Estimates, from a fitted model

For each compound: ML-estimated refractive index; ML-estimated static dielectric constant; ML-estimated energy gap [eV]; ML-estimated volume per atom [Å³]; ML-estimated thermal conductivity λ [W m⁻¹ K⁻¹]
La0.05Tl0.95AgO2: 2.46 13.2 1.75 15.97 2.3
FeNdEuO4: 2.27 20.3 1.93 13.40 3.2
manganese silicon diphosphide: 3.38 14.0 1.54 18.42 12
GeIn6Te10: 3.23 17.6 0.91 34.3 0.71
InLaGe2O7: 1.85 11.3 4.41 13.46 3.0
Zn2SiV2O5: 2.13 11.2 2.01 10.78 3.5
Hf3Sb2S3F12: 1.76 12.4 3.80 17.85 1.3
InRbCs2F6: 1.44 6.8 7.63 20.9 1.0
Tb3Si3O10F: 1.76 9.9 6.90 12.56 2.3
SmPrK6C6O15: 1.59 7.2 4.93 15.60 1.3
Au2CuC2O8: 2.00 5.9 2.39 13.26 3.1
I-42d BeGeP2: 3.10 10.7 1.84 17.39 53
Mo3Sr2Ge3O12 (Ia-3d, no. 230): 1.98 10.5 1.98 13.27 3.3
TiGeSe4: 3.44 27.1 0.81 22.9 1.2
P213 Na2Sr2(TeO4)3: 1.78 11.1 3.53 13.72 2.0
LuBr3: 1.87 6.7 5.25 33.2 1.5
BiKCs2Br6: 1.87 10.1 2.68 39.8 0.31
CCsGaH2O5: 1.60 6.5 5.59 13.12 1.3
DyCo3Rh4O12: 3.07 15.9 0.78 10.27 4.2
Sn2CCl2O2: 2.04 14.9 3.32 21.0 1.2
O2H8MnI6: 1.93 6.0 3.53 22.1 1.1
FeI3: 2.65 6.6 2.65 35.6 1.1
lithium magnesium germanate: 1.66 6.6 6.01 10.88 7.8
Al0.82Ga0.18N: 2.13 9.2 5.37 10.61 25
silver(I) tellurate: 2.12 10.1 2.08 14.01 1.5
PdCsI3O10: 1.98 7.9 2.01 17.12 1.2
HgInCsF6: 1.51 7.8 4.55 17.76 1.1
C2O3: 1.58 3.44 4.64 12.28 4.5
EuAgAs4O12: 1.82 8.8 3.02 13.67 2.9
CoPO3: 1.76 7.6 3.96 11.21 4.1
Sr0.74Y1.26RhO4: 2.27 15.2 1.90 12.70 2.5
CdSe0.21S0.79: 2.38 9.0 2.22 25.6 5.6